ML-r2SCAN meta-GGA predicts that ScLa2Mn9 (space group C2) has an estimated band gap of 0.00 eV. ML-r²SCAN+rVV10 gives triclinic Ac4Y8Cd15In9 (space group P-1) an estimated band gap of 0.00 eV.